Estimated by a model fitted to DFT

We ran ML-predicted HSE06 on a hydrogen interstitial next to a sodium interstitial in quartz (SiO2) in P3221 and found that its binding energy in the neutral charge state is 4.47 eV. We ran estimated HSE06 on the Cl interstitial paired with the N_O substitutional defect at nearest-neighbour distance in c-In2O3 and found that its binding energy (positive if they attract) (N_O(+1) + Cl_i(+1) → N_O–Cl_i(+2)) is 0.28 eV. When Si substituting for B paired with interstitial vanadium in c-boron nitride is calculated with ML-estimated HSE06, the complex binding energy (positive means attraction) for (Si_{B}-vanadium_{i})²⁻ formed from Si_{B}⁻ + vanadium_{i}⁻ is 2.57 eV. When the nearest-neighbour pair of Al substituting for In and the Ga-on-P substitution in zinc-blende InP in F-43m is calculated with estimated HSE06, the complex binding energy with E_F at the conduction band's bottom is -0.04 eV.